Q: What does ML-DFT-r2SCAN give for Sc3Zr2NbN6 (C2/m)?
A: The average linear thermal expansion coefficient at 300 K is 7.2 ppm/°C.

Q: What does ML-r2SCAN, quasi-harmonic to first order give for Co3NiN4 (Pm)?
A: The average linear CTE at 300 K (r2SCAN) is 6.4 ppm/°C.

Task: estimate the ML-r2SCAN+rVV10, quasi-harmonic to first order result for PdCu2Bi (Fm-3m).
Answer: average linear CTE at 300 K (r2SCAN) 22.4 ppm/°C

Q: What does ML-r2SCAN, quasi-harmonic to first order give for LaY2Sn2Ge4Pd12 (Cmmm)?
A: The average linear CTE at 300 K (r2SCAN) is 13.5 ppm/°C.

Q: What does ML-DFT-r2SCAN give for Nb3Cr11C3 (Pmma)?
A: The average linear thermal expansion coefficient at 300 K is 6.5 ppm/°C.

Task: estimate the ML-DFT-r2SCAN result for ZnY2O4 (Pnma).
Answer: average linear thermal expansion coefficient at 300 K 6.1 ppm/°C

Task: estimate the ML-r2SCAN, quasi-harmonic to first order result for Y7HfW4N16 (P-1).
Answer: average linear CTE at 300 K (r2SCAN) 5.6 ppm/°C

Q: What does ML-DFT-r2SCAN give for Rb4Mg3Zn9Pd6S20 (P1)?
A: The average linear thermal expansion coefficient at 300 K is 10.9 ppm/°C.

Task: estimate the ML-r2SCAN, quasi-harmonic to first order result for Sc4Pt3Ge (R-3m).
Answer: average linear CTE at 300 K (r2SCAN) 13.5 ppm/°C

Task: estimate the ML-r2SCAN, quasi-harmonic to first order result for Hf2Rh5PtB (Cm).
Answer: average linear CTE at 300 K (r2SCAN) 7.9 ppm/°C

Task: estimate the ML-DFT-r2SCAN result for SrCaBiTaO6 (P-1).
Answer: average linear thermal expansion coefficient at 300 K 8.4 ppm/°C

Q: What does ML-DFT-r2SCAN give for Cr2SiO4 (Imma)?
A: The average linear thermal expansion coefficient at 300 K is 5.9 ppm/°C.

Q: What does ML-r2SCAN, quasi-harmonic to first order give for Li3Nb3V4B20 (Imm2)?
A: The average linear CTE at 300 K (r2SCAN) is 6.1 ppm/°C.

Q: What does ML-r2SCAN, quasi-harmonic to first order give for RbReO4 (Pbcn)?
A: The average linear CTE at 300 K (r2SCAN) is 24.6 ppm/°C.

Task: estimate the ML-r2SCAN, quasi-harmonic to first order result for La2BiS (R-3m).
Answer: average linear CTE at 300 K (r2SCAN) 11.4 ppm/°C

Task: estimate the ML-DFT-r2SCAN result for HfGeO4 (I41/a).
Answer: average linear thermal expansion coefficient at 300 K 4.7 ppm/°C

Q: What does ML-r2SCAN+rVV10, quasi-harmonic to first order give for Li4ZnAs2 (R3m)?
A: The average linear CTE at 300 K (r2SCAN) is 25.6 ppm/°C.

Q: What does ML-DFT-r2SCAN give for MgSiN2 (Pna2_1)?
A: The average linear thermal expansion coefficient at 300 K is 3.8 ppm/°C.

Task: estimate the ML-r2SCAN, quasi-harmonic to first order result for LaMg4Ir2 (P4_2/mnm).
Answer: average linear CTE at 300 K (r2SCAN) 11.8 ppm/°C

Q: What does ML-DFT-r2SCAN give for HfTiO4 (Pm)?
A: The average linear thermal expansion coefficient at 300 K is 6.8 ppm/°C.

Task: estimate the ML-r2SCAN, quasi-harmonic to first order result for La12Ni4Ru3 (Pm).
Answer: average linear CTE at 300 K (r2SCAN) 9.5 ppm/°C

Task: estimate the ML-DFT-r2SCAN result for Hf2ZnC (Cmcm).
Answer: average linear thermal expansion coefficient at 300 K 8.0 ppm/°C

Q: What does ML-r2SCAN, quasi-harmonic to first order give for LaCuAs2Au (P6/mmm)?
A: The average linear CTE at 300 K (r2SCAN) is 15.5 ppm/°C.

Q: What does ML-DFT-r2SCAN give for Ca2Y2Si12Ni5Pt7 (Amm2)?
A: The average linear thermal expansion coefficient at 300 K is 9.3 ppm/°C.

Task: estimate the ML-DFT-r2SCAN result for TmPd2O4 (I4_1/a).
Answer: average linear thermal expansion coefficient at 300 K 7.8 ppm/°C

Task: estimate the ML-r2SCAN, quasi-harmonic to first order result for Nd2Pd2Sr (Immm).
Answer: average linear CTE at 300 K (r2SCAN) 14.0 ppm/°C

Task: estimate the ML-r2SCAN, quasi-harmonic to first order result for TaCoB (P2_1/m).
Answer: average linear CTE at 300 K (r2SCAN) 6.1 ppm/°C

Task: estimate the ML-r2SCAN+U result for Pb2TiVO6 (Pmm2).
Answer: average linear thermal expansion coefficient at 300 K 8.9 ppm/°C

Task: estimate the ML-DFT-r2SCAN result for AgInAsO5 (P-1).
Answer: average linear thermal expansion coefficient at 300 K 7.2 ppm/°C

Q: What does ML-r2SCAN, quasi-harmonic to first order give for Ho5Ga4 (P6_3/mcm)?
A: The average linear CTE at 300 K (r2SCAN) is 13.6 ppm/°C.

Q: What does ML-r2SCAN, quasi-harmonic to first order give for Mn (Im-3m)?
A: The average linear CTE at 300 K (r2SCAN) is 17.2 ppm/°C.

Q: What does ML-r2SCAN+rVV10, quasi-harmonic to first order give for Nb2GeC (P6_3/mmc)?
A: The average linear CTE at 300 K (r2SCAN) is 6.7 ppm/°C.